| Compound | Symmetry | Case | Functional | Remark | ε(0/−1) − E_v [eV] |
|---|---|---|---|---|---|
| orthorhombic Li₂Ca₂(SO₄)₃ | Pbcn | vacancy on the Li sublattice (V_{Li}) | ML-r2SCAN with HSE06 band edges | further charges may be stable | 1.8 |